Estimated by a model fitted to DFT

We ran ML-HSE06 on C on interstitial sites, q = 0 in HfO2 (polar orthorhombic) and found that its rate-limiting migration barrier is 1.68 eV.